ML-DFT (r2SCAN) predicts that SrSn4Pd2Pb2O6 (I4/mmm) has an interband ε2 (1.5 eV) of 5.0.
ML-r2SCAN+rVV10 gives Fm-3m AgBr(100) on R3m InSe(0001) a shortest distance across of 3.0 Å.